BaF₆Ru is characterized by a room-temperature ML-estimated coefficient of linear thermal expansion of 15.9 10⁻⁶/K. For the model, CeMo₂Ga₂C gets an ML-estimated coefficient of thermal expansion of 10 10⁻⁶/K.